Machine-learning estimates, not calculations

We ran surrogate r2SCAN+rVV10 on CdSe(110) (F-43m) on a Ga2Se3(010) (Cc) substrate and found that its work of separation is 0.48 J/m². When MoS2(0001) (P63/mmc) on a Ge(111) (Fd-3m) substrate is calculated with surrogate r2SCAN+rVV10, the work of separation is 0.47 J/m². We ran surrogate r2SCAN+rVV10 on Pa-3 CoS2(100) on Pnma PdSi(011) and found that its work of separation is 1.23 J/m². We ran surrogate r2SCAN+rVV10 on HfMo2(110) (Fd-3m) on a TiRu(111) (Pm-3m) substrate and found that its work of separation is 5.26 J/m². We ran surrogate r2SCAN+rVV10 on TaIr3(100) (Pm-3m) on a HfW2(111) (Fd-3m) substrate and found that its work of separation is 6.55 J/m². We ran surrogate r2SCAN+rVV10 on ErAs(100) (Fm-3m) on a Si3Ge(110) (P-4m2) [diamond structure (100)] substrate (remark: this method failed a lab check: work of separation) and found that its work of separation is 1.34 J/m². We ran surrogate r2SCAN+rVV10 on Nb3Ge(110) (Pm-3n) on a ZnSnSb2(110) (I-42d) substrate (remark: this method failed a lab check: work of separation) and found that its work of separation is 2.91 J/m². When V2AlC(0001) (P63/mmc) on a TiPtSn(110) (F-43m) substrate is calculated with surrogate r2SCAN+rVV10 (remark: this method failed a lab check: work of separation), the work of separation is 4.09 J/m². When AuSn(10-10) (P63/mmc) on a CrO2(100) (P42/mnm) substrate is calculated with surrogate r2SCAN+rVV10, the work of separation is 1.2 J/m². When Co(0001)/OsB2(110) (ruthenium diboride structure) is calculated with surrogate r2SCAN+rVV10 (remark: this method has passed no lab check, and failed one on pairs that react), the work of separation is 3.93 J/m². We ran surrogate r2SCAN+rVV10 on Cu3Au(111)/KBr(001) (rock salt structure) (remark: this method failed a lab check: a work of adhesion's change between two substrates) and found that its work of separation is 0.45 J/m². When Ru(10-10) (P63/mmc) on a TaNi2(110) (I4/mmm) substrate is calculated with surrogate r2SCAN+rVV10, the work of separation is 5.69 J/m². We ran surrogate r2SCAN+rVV10 on FeAl3Si2(110) (Pbcn) on a SrCl2(111) (Fm-3m) substrate (remark: this method failed a lab check: work of separation) and found that its work of separation is 0.43 J/m². When Fd-3m NdMg2(110) on P4/mmm MnPt(001) is calculated with surrogate r2SCAN+rVV10, the work of separation is 2.9 J/m². When Sb(0001) (R-3m) on a HfB2(11-20) (P6/mmm) substrate is calculated with surrogate r2SCAN+rVV10, the work of separation is 1.47 J/m². We ran surrogate r2SCAN+rVV10 on Zr2Ni(101) (I4/mcm) on a NbB2(0001) (P6/mmm) substrate and found that its work of separation is 5.75 J/m². When SrZrO3(101) (Pnma) on a NdOBr(001) (P4/nmm) substrate is calculated with surrogate r2SCAN+rVV10, the work of separation is 0.45 J/m². We ran surrogate r2SCAN+rVV10 on Ni(111)/HfSi(111) (FeB structure) (remark: this method has passed no lab check, and failed one on pairs that react) and found that its work of separation is 3.91 J/m². When Mo3Te4(10-11) (R-3) on a HgIn(01-12) (R-3m) substrate is calculated with surrogate r2SCAN+rVV10, the work of separation is 0.88 J/m². When TaN(11-20) (P-62m) on a PrMg(100) (Pm-3m) substrate is calculated with surrogate r2SCAN+rVV10, the work of separation is 3.15 J/m². When K2PtCl6(110) (Fm-3m) on a BaTiO3(110) (P4mm) substrate is calculated with surrogate r2SCAN+rVV10, the work of separation is 0.38 J/m². When Hf(10-10) (P63/mmc) on a MoSi2(001) (I4/mmm) substrate is calculated with surrogate r2SCAN+rVV10, the work of separation is 4.32 J/m². When P63/mmc NiAs(10-11) on I4/mmm Bi2O2Te(101) is calculated with surrogate r2SCAN+rVV10 (remark: this method failed a lab check: work of separation), the work of separation is 1.01 J/m². When Pnma ScAlO3(100) on R-3m B6P(10-11) is calculated with surrogate r2SCAN+rVV10, the work of separation is 2.35 J/m². We ran surrogate r2SCAN+rVV10 on ScCl3(0001) (R-3) on a TiO2(101) (P42/mnm) substrate and found that its work of separation is 0.24 J/m². We ran surrogate r2SCAN+rVV10 on ScB2(0001) (P6/mmm) on a LiTl(110) (Pm-3m) substrate and found that its work of separation is 2.69 J/m². We ran surrogate r2SCAN+rVV10 on Ni3Sn4(100) (C2/m) on a Tl(0001) (P63/mmc) substrate and found that its work of separation is 1.8 J/m². When Dy(10-10) (P63/mmc) on a TiAl(101) (P4/mmm) substrate is calculated with surrogate r2SCAN+rVV10, the work of separation is 2.52 J/m². When ScB12(111) (Fm-3m) on a Mg2Ge(111) (Fm-3m) substrate is calculated with surrogate r2SCAN+rVV10 (remark: this method failed a lab check: work of separation), the work of separation is 1.85 J/m². When Co2MnGe(100) (Fm-3m) on a Ga(111) (Cmce) substrate is calculated with surrogate r2SCAN+rVV10, the work of separation is 3.5 J/m². We ran surrogate r2SCAN+rVV10 on MgF2(110) (P42/mnm) on a ZnSe2(100) (Pa-3) substrate and found that its work of separation is 0.44 J/m². When SiS2(010) (Ibam) on a Bi2SiO5(100) (Cmc21) substrate is calculated with surrogate r2SCAN+rVV10, the work of separation is 0.32 J/m².